ML-HSE06 gives rhombohedral CO₂Si₂ [No. 160] a predicted band gap of 4.3 eV.

ML-r²SCAN predicts that Be₃Pt deposited on a-Al₂O₃ (remark: a learned potential made the glass) has an unrelaxed work of separation of 2.9 J/m2.

ML-r2SCAN+rVV10, quasi-harmonic to first order gives triclinic Be₅Cs₁₀S₁₂Se₈Sn₅ [No. 1] an α_V/3 at 300 K (r2SCAN) of 23 ppm/K.

ML-r²SCAN predicts that the (010) surface of Ti6Ge [Cmcm] has a H adsorption energy (r2SCAN) of -1.2 eV.

ML-r²SCAN gives a (010)-oriented surface of monoclinic BaHf₂S₄ [No. 11] an E_surf of 0.5 J/m2.

ML-r2SCAN with HSE06 band edges gives interstitial O in Li2SbAsO6 [R3] (remark: further charges may be stable) a (0/-1) acceptor level above the valence band of 3.7 eV.

ML-r2SCAN+rVV10 predicts that V3AlBi [R-3m] has a formation energy from the elements of 0.0 eV/atom.

ML-r2SCAN+rVV10 with HSE06 band edges predicts that a film of XeF₃(010) on Na₂Te(110) has a valence-band offset (film minus the substrate) of -2.1 eV.

an ML model of the study of a defect (r2SCAN+rVV10, against HSE06's band edges) gives a Hᵢ center in rhombohedral Cs₃Li₂Na₄Sb₃ [No. 166] (remark: further charges may be stable) an E_f(defect) at E_F = (E_V + E_C)/2 for the most favorable chemical potentials of 1.1 eV.

ML-r²SCAN predicts that rhombohedral As₁₂Ca₃La₃Mg₈Ni₂Sn [No. 166] has a bare plasma frequency ω_pl of 1.6 eV.

ML-r2SCAN with HSE06 band edges gives the Ge(110)–MoPt₂Si₃ interface (remark: this method failed a lab check) an electron Schottky barrier of 0.7 eV.

ML-r²SCAN predicts that Be₃Ti deposited on a-HfSiO₄ (remark: a learned potential made the glass; this method failed a lab check) has an effective metal work function of 3.9 eV.

ML-r²SCAN gives I in W at 450 K a ΔG_seg (bulk → GB) of -2.4 eV.

ML-r2SCAN+rVV10 predicts that the AgSbF₆(110)/cubic TaN(100) interface (remark: this method failed a lab check) has an interface separation energy of 2.7 J/m2.

ML-r²SCAN predicts that the InAs(100)–TaRu interface has an interfacial energy σ of 0.5 J/m2.

ML-r²SCAN gives Mn in Ag at 400 K a ΔG_seg (bulk → GB) of 0.0 eV.

ML-r²SCAN gives triclinic La₂O₈PbTe [No. 2] (at 300 K) a lattice thermal conductivity κ_l in the absence of isotopic disorder of 4 W/(m K).

ML-r2SCAN+rVV10 with HSE06 band edges predicts that a V_Bi center in rhombohedral BiS₃Si [No. 148] (remark: further charges may be stable) has a (+1/0) donor level above the valence band of 0.3 eV.

ML-r²SCAN predicts that trigonal Ba₆CuPt [No. 157] has a bare plasma frequency ω_pl of 1.7 eV.

ML-r²SCAN predicts that a (103)-oriented surface of tetragonal BaNi₂Sb₂ [No. 139] has a work function of 3.7 eV.

ML-r²SCAN predicts that HfAu11Ga [C2/m] has a bare plasma frequency ω_pl of 4.5 eV.

an ML model of the study of adsorption in HSE06+D4 (starting from r2SCAN's structures) gives a (101)-oriented surface of tetragonal AlIn₄Zr₅ [No. 123] a ΔE_ads of H (HSE06-D4) of -1.1 eV.

an ML model of a dielectric-dependent hybrid + spin-orbit coupling predicts that the CaSnO₃/Pb₀.₅Ba₀.₅HfO₃ interface (substrate: LaYO₃(001)) (remark: this method failed a lab check) has a valence-band offset (first layer minus the second layer) of -0.9 eV.

ML-r2SCAN, quasi-harmonic to first order gives Li2Sr3Sn5 [Cmcm] an α_V/3 at 300 K (r2SCAN) of 19 ppm/K.